Estimates from a network trained on simulations.

Task: estimate the ML-DFT (r2SCAN) result for monoclinic Si(TeO3)2 (C2/m) (T/K = 300).
Answer: median lifetime (heat carriers) 13.9 ps

Task: estimate the ML-r²SCAN+rVV10 result for RhPS (Pbcn).
Answer: elastic constant (C12) 69 GPa

Q: What does ML-DFT (r2SCAN) give for hexagonal ScGaO3 (P63/mmc)?
A: The hole polaron binding is 244 meV.

Task: estimate the ML-hybrid DFT (HSE06) result for Zr_Ca in cubic Ca6ZrO8 (Fm-3m) (remark: further charges may be stable).
Answer: transition level below conduction band (+1/0) 0.50 eV

Task: estimate the ML-DFT (r2SCAN) result for tetragonal AlZnIn2 (P4/mmm).
Answer: absorption of a small sphere in water (400 to 700 nm) 2.78 μm²/μm³

Q: What does ML-DFT (r2SCAN) give for Cr3Ni(OH)6Br2 (R-3) (at 300 K)?
A: The heat capacity weighted anharmonic linewidth percent of frequency is 3.17.

Task: estimate the ML-DFT (r2SCAN) result for tetragonal SrYZn2 (P4/mmm).
Answer: interband ε2 (0.5 eV) 53

Q: What does ML-r²SCAN + spin-orbit coupling give for triclinic AlS2 (P1)?
A: The conduction spin splitting coefficient α is 0.0725 eV Å.